Estimates for ideal, clean interfaces

Crystal & Theory & Remark & Work of separation [J/m²] \\
\hline
HfB₂(10-11) on a LaMg₂(110) substrate & ML-r2SCAN+rVV10 & - & 2.8 \\
R-3m B(01-12) on P63/mmc InSe(0001) & ML-r2SCAN+rVV10 & - & 1.9 \\
HoTl(110) on a SrCaGe(001) substrate & ML-r2SCAN+rVV10 & this method failed a lab check: work of separation & 1.26 \\
TiTe₂(0001) on a HoS(100) substrate & ML-r2SCAN+rVV10 & - & 0.84 \\
Nb-terminated NbB₂(0001) with a Cd(0001) overlayer & ML-r2SCAN+rVV10 & this method has passed no lab check, and failed one on pairs that react & 3.21 \\
Fm-3m NdTe(100) on R-3m AgScO2(01-12) & ML-r2SCAN+rVV10 & this method failed a lab check: work of separation & 1.3 \\
ZrC(100) on a Ba₃SiO₅(001) substrate & ML-r2SCAN+rVV10 & this method failed a lab check: work of separation & 1.02 \\
NiSi₂(110) on a SrMg₂As₂(0001) substrate & ML-r2SCAN+rVV10 & this method failed a lab check: work of separation & 0.9 \\